Estimated by a model fitted to DFT

## tetragonal Ti₅Te₄ (110) grown on tetragonal Ir₃Si (001)
surrogate r²SCAN+rVV10 results
work of separation W_sep: 2.5 J/m²

## Pt (111) in contact with B-terminated Ta₂B (001)
surrogate r²SCAN+rVV10 results
remark: this method has passed no lab check, and failed one on pairs that react
work of separation W_sep: 4.8 J/m²

## rhombohedral Pt₂Te₃ (0001) grown on hexagonal Hf₃Al₃C₅ (0001)
surrogate r²SCAN+rVV10 results
work of separation W_sep: 1.6 J/m²

## fcc Al (100) grown on orthorhombic Ag₂SO₄ (011)
surrogate r²SCAN+rVV10 results
remark: this method failed a lab check: work of separation
work of separation W_sep: 1.6 J/m²

## tetragonal NbAs (103) grown on trigonal Ta₂C (0001)
surrogate r²SCAN+rVV10 results
work of separation W_sep: 3.8 J/m²

## body-centered tetragonal In (110) grown on tetragonal Nb₃Si₂ (110)
surrogate r²SCAN+rVV10 results
work of separation W_sep: 2.6 J/m²

## Pb(111) on Mo-ended SrMoO3(001) (cubic perovskite structure)
surrogate r²SCAN+rVV10 results
remark: this method has passed no lab check, and failed one on pairs that react
work of separation W_sep: 1 J/m²

## marcasite-type CuSe₂ (001) grown on trigonal HfS₂ (0001)
surrogate r²SCAN+rVV10 results
remark: this method failed a lab check: work of separation
work of separation W_sep: 0.3 J/m²

## B2 HoMg (100) grown on η′-Cu₆Sn₅ (001)
surrogate r²SCAN+rVV10 results
work of separation W_sep: 2.8 J/m²

## P213 PtAl(111) on P-3m1 La2O3(0001)
surrogate r²SCAN+rVV10 results
remark: this method failed a lab check: work of separation
work of separation W_sep: 1.7 J/m²

## rhombohedral RbDyS₂ (101̄4) grown on orthorhombic perovskite NaMgF₃ (010)
surrogate r²SCAN+rVV10 results
work of separation W_sep: 0.7 J/m²

## perovskite GdGaO₃ (100) grown on orthorhombic Ca₂Sn (001)
surrogate r²SCAN+rVV10 results
work of separation W_sep: 1.4 J/m²

## bcc Ta (100) grown on cubic CsAu (110)
surrogate r²SCAN+rVV10 results
remark: this method failed a lab check: work of separation
work of separation W_sep: 1.6 J/m²

## monoclinic ZnWO₄ (110) grown on tetragonal Cs₂HgO₂ (001)
surrogate r²SCAN+rVV10 results
work of separation W_sep: 0.5 J/m²

## α-Ga (111) grown on body-centered tetragonal In (001)
surrogate r²SCAN+rVV10 results
work of separation W_sep: 1.1 J/m²

## tetragonal Hf₃Ge₂ (111) grown on hexagonal Cd (0001)
surrogate r²SCAN+rVV10 results
work of separation W_sep: 2.1 J/m²

## tetragonal HfSiS (001) grown on tetragonal Ni₂B (101)
surrogate r²SCAN+rVV10 results
work of separation W_sep: 1.4 J/m²

## cubic ThN (111) grown on pyrochlore Bi₂Ir₂O₇ (111)
surrogate r²SCAN+rVV10 results
work of separation W_sep: 6.4 J/m²

## Cr (110) in contact with MoB₂ (011̄2)
surrogate r²SCAN+rVV10 results
remark: this method has passed no lab check, and failed one on pairs that react
work of separation W_sep: 4.1 J/m²

## P4/mbm Hf3Si2(111) on P-3m1 SrZn2P2(10-11)
surrogate r²SCAN+rVV10 results
remark: this method failed a lab check: work of separation
work of separation W_sep: 1.7 J/m²

## orthorhombic antiperovskite Sr₃SiO (010) grown on cubic Y₂Ti₂O₇ (100)
surrogate r²SCAN+rVV10 results
work of separation W_sep: 2.3 J/m²

## orthorhombic HfGeTe₄ (010) grown on cubic CdTe (110)
surrogate r²SCAN+rVV10 results
work of separation W_sep: 0.2 J/m²

## orthorhombic BaB₂Se₆ (001) grown on trigonal Si₃N₄ (101̄0)
surrogate r²SCAN+rVV10 results
work of separation W_sep: 0.8 J/m²

## TiO₂ (101) [I4₁/amd] grown on tetragonal CdSnAs₂ (110)
surrogate r²SCAN+rVV10 results
work of separation W_sep: 0.3 J/m²

## cubic LaB₆ (111) grown on B2 YAg (111)
surrogate r²SCAN+rVV10 results
work of separation W_sep: 1.6 J/m²

## trigonal Ta₂C (011̄1) grown on fcc Pd (110)
surrogate r²SCAN+rVV10 results
work of separation W_sep: 4.4 J/m²

## cubic TiC (100) grown on monoclinic LaTaO₄ (100)
surrogate r²SCAN+rVV10 results
remark: this method failed a lab check: work of separation
work of separation W_sep: 0.8 J/m²

## NiAl (110) in contact with BaWO₄ (001)
surrogate r²SCAN+rVV10 results
remark: this method failed a lab check: a work of adhesion's change between two substrates
work of separation W_sep: 0.6 J/m²

## bcc Cr (110) grown on orthorhombic SrSnO₃ (001)
surrogate r²SCAN+rVV10 results
remark: this method failed a lab check: work of separation
work of separation W_sep: 3.7 J/m²

## Pm-3m NdZn(111) on Pm-3m PrB6(111)
surrogate r²SCAN+rVV10 results
work of separation W_sep: 2.3 J/m²

## R-3m PtCoO2(0001) on P63/mmc Tm(0001)
surrogate r²SCAN+rVV10 results
work of separation W_sep: 6.7 J/m²

## cubic HfN (100) grown on cubic V₃Si (110)
surrogate r²SCAN+rVV10 results
work of separation W_sep: 3.5 J/m²